Machine-learning estimates, not calculations

crystal; space group; case; theory; remark; ε(+/0) − E_v [eV]
diamond cubic Si; Fd-3m; Fe on Si's site next to S on Si's site; surrogate HSE06; shallow levels aren't counted; 0.78